Neural-network predictions for materials that may not exist (not first-principles results).

With ML-DD-r²SCANH with spin-orbit coupling, we obtain for Rb4Si4BiTeS14 in P-1 a difference between the lowest direct and fundamental band gaps (E_dir − E_g) in DD-r2SCANH of 0.063 eV.

With ML-DD-r²SCANH with spin-orbit coupling, we obtain for O4TeZn in P2/c, No. 13 a difference between the lowest direct and fundamental band gaps (E_dir − E_g) in DD-r2SCANH of 0.027 eV.

With ML-DD-r²SCANH with spin-orbit coupling, we obtain for Cd2InS2Se2 in Amm2, No. 38 a difference between the lowest direct and fundamental band gaps (E_dir − E_g) in DD-r2SCANH of 0.017 eV.

Calculations on Ag3AsPClO5 in C2/m with ML-DD-r²SCANH with spin-orbit coupling yield a difference between the lowest direct and fundamental band gaps (E_dir − E_g) in DD-r2SCANH of 0.229 eV.

With ML-DD-r²SCANH with spin-orbit coupling, we obtain for Ge2O7Pb2Rb2 in P-3m1, No. 164 a difference between the lowest direct and fundamental band gaps (E_dir − E_g) in DD-r2SCANH of 0.212 eV.

Calculations on In5Ga5Au2Se8S8 in Cmm2 with ML-DD-r²SCANH with spin-orbit coupling yield a difference between the lowest direct and fundamental band gaps (E_dir − E_g) in DD-r2SCANH of 0.002 eV.

Calculations on Al3As10Fe2K15 in P6_3/mcm, No. 193 with ML-DD-r²SCANH with spin-orbit coupling yield a difference between the lowest direct and fundamental band gaps (E_dir − E_g) in DD-r2SCANH of 0.034 eV.

Calculations on O3SbTl in R-3, No. 148 with ML-DD-r²SCANH with spin-orbit coupling yield a difference between the lowest direct and fundamental band gaps (E_dir − E_g) in DD-r2SCANH of 0.318 eV.

Calculations on O7Ra2Ta2 in P4/n, No. 85 with ML-DD-r²SCANH with spin-orbit coupling yield a difference between the lowest direct and fundamental band gaps (E_dir − E_g) in DD-r2SCANH of 0.038 eV.

Calculations on ordered Al0.75Ga0.25N in Cm, No. 8 with ML-DD-r²SCANH yield a difference between the lowest direct and fundamental band gaps (E_dir − E_g) in DD-r2SCANH of 0.006 eV.

With ML-DD-r²SCANH with spin-orbit coupling, we obtain for O4Zn2Zr in P4_322, No. 95 a difference between the lowest direct and fundamental band gaps (E_dir − E_g) in DD-r2SCANH of 0.008 eV.

With ML-DD-r²SCANH, we obtain for C2HfO8Pd in R-3, No. 148 a difference between the lowest direct and fundamental band gaps (E_dir − E_g) in DD-r2SCANH of 0.026 eV.

Calculations on Ba3Bi4O9 in R32, No. 155 with ML-DD-r²SCANH yield a difference between the lowest direct and fundamental band gaps (E_dir − E_g) in DD-r2SCANH of 0.031 eV.

Calculations on Cu2O4Se in Fddd, No. 70 with ML-DD-r²SCANH with spin-orbit coupling yield a difference between the lowest direct and fundamental band gaps (E_dir − E_g) in DD-r2SCANH of 0.046 eV.

With ML-DD-r²SCANH with spin-orbit coupling, we obtain for O17Rb2Tl2V6 in Pna2_1, No. 33 a difference between the lowest direct and fundamental band gaps (E_dir − E_g) in DD-r2SCANH of 0.017 eV.

Calculations on Co2Ge3Te3 in R-3, No. 148 with ML-DD-r²SCANH with spin-orbit coupling yield a difference between the lowest direct and fundamental band gaps (E_dir − E_g) in DD-r2SCANH of 0.032 eV.

With ML-DD-r²SCANH with spin-orbit coupling, we obtain for ClF4Fr2ITe in P-1, No. 2 a difference between the lowest direct and fundamental band gaps (E_dir − E_g) in DD-r2SCANH of 0.033 eV.

Calculations on Zr(CN2)2 in P21/c with ML-DD-r²SCANH with spin-orbit coupling yield a difference between the lowest direct and fundamental band gaps (E_dir − E_g) in DD-r2SCANH of 0.094 eV.

With ML-DD-r²SCANH with spin-orbit coupling, we obtain for Be4GeS5 in P3m1, No. 156 a difference between the lowest direct and fundamental band gaps (E_dir − E_g) in DD-r2SCANH of 0.786 eV.

Calculations on Ge3O8S4Sc4Y2 in P-1, No. 2 with ML-DD-r²SCANH with spin-orbit coupling yield a difference between the lowest direct and fundamental band gaps (E_dir − E_g) in DD-r2SCANH of 0.127 eV.

With ML-DD-r²SCANH with spin-orbit coupling, we obtain for Mg4Zn2Cd3Te9 in Cc a difference between the lowest direct and fundamental band gaps (E_dir − E_g) in DD-r2SCANH of 0.000 eV.

With ML-DD-r²SCANH with spin-orbit coupling, we obtain for As6KSi6Tl in Pmc2_1, No. 26 a difference between the lowest direct and fundamental band gaps (E_dir − E_g) in DD-r2SCANH of 0.052 eV.

Calculations on hafnium carbodiimide (Hf(CN2)2) in P2_1/c, No. 14 with ML-DD-r²SCANH with spin-orbit coupling yield a difference between the lowest direct and fundamental band gaps (E_dir − E_g) in DD-r2SCANH of 0.112 eV.

With ML-DD-r²SCANH with spin-orbit coupling, we obtain for Mg2Sc2In2SiGeO12 in Cc a difference between the lowest direct and fundamental band gaps (E_dir − E_g) in DD-r2SCANH of 0.014 eV.